Estimates for ideal, clean interfaces

Q: What does estimated r2SCAN+rVV10 give for Ho(0001) on top of NaScO₂(101̄4) (remark: this method failed a lab check: work of separation)?
A: The ideal work of separation is 1.21 J/m2.

Q: What does estimated r2SCAN+rVV10 give for ErMg(110) on top of LaTaO₄(001) (remark: this method failed a lab check: work of separation)?
A: The ideal work of separation is 1.7 J/m2.

Task: estimate the estimated r2SCAN+rVV10 result for CrB(010) on top of Ti₃O(101̄0).
Answer: ideal work of separation 4.21 J/m2

Q: What does estimated r2SCAN+rVV10 give for TaNi₂(001) on top of Sr₃Ti₂O₇(001) (remark: this method failed a lab check: work of separation)?
A: The ideal work of separation is 1.25 J/m2.

Task: estimate the estimated r2SCAN+rVV10 result for P63/mmc Co(10-10) on I41/amd YSi2(103).
Answer: ideal work of separation 3.2 J/m2

Task: estimate the estimated r2SCAN+rVV10 result for SrMg₂Sb₂(0001) on top of PbF₂(110).
Answer: ideal work of separation 0.97 J/m2

Task: estimate the estimated r2SCAN+rVV10 result for R-3m PdCoO2(01-12) on Fd-3m LuIr2(110).
Answer: ideal work of separation 2.83 J/m2

Task: estimate the estimated r2SCAN+rVV10 result for P63/mmc Ti2AlC(0001) on Pnma LaYO3(110) (remark: this method failed a lab check: work of separation).
Answer: ideal work of separation 2.41 J/m2

Task: estimate the estimated r2SCAN+rVV10 result for I41/amd Sn(110) on Fm-3m Li3Sb(100) (remark: this method failed a lab check: work of separation).
Answer: ideal work of separation 1 J/m2

Task: estimate the estimated r2SCAN+rVV10 result for Nb₂AlC(101̄0) on top of Sr₂NBr(101̄4) (remark: this method failed a lab check: work of separation).
Answer: ideal work of separation 1.07 J/m2

Q: What does estimated r2SCAN+rVV10 give for PtGe₂(110) on top of Zr₃Te(101)?
A: The ideal work of separation is 2.61 J/m2.

Q: What does estimated r2SCAN+rVV10 give for Tl(0001) on LaInO3(001) (orthorhombic perovskite structure) (remark: this method failed a lab check: a work of adhesion's change between two substrates)?
A: The ideal work of separation is 0.7 J/m2.

Task: estimate the estimated r2SCAN+rVV10 result for Rh(100) on top of Ba₃P₂O₈(011̄5) (remark: this method failed a lab check: work of separation).
Answer: ideal work of separation 1.2 J/m2

Q: What does estimated r2SCAN+rVV10 give for Fm-3m ZrC(100) on Pm-3m TiRu(100)?
A: The ideal work of separation is 3.45 J/m2.

Q: What does estimated r2SCAN+rVV10 give for WP₂(010) on top of CaI₂(0001) (remark: this method failed a lab check: work of separation)?
A: The ideal work of separation is 0.19 J/m2.

Task: estimate the estimated r2SCAN+rVV10 result for YZn(110) on top of NbPd₃(112).
Answer: ideal work of separation 3.33 J/m2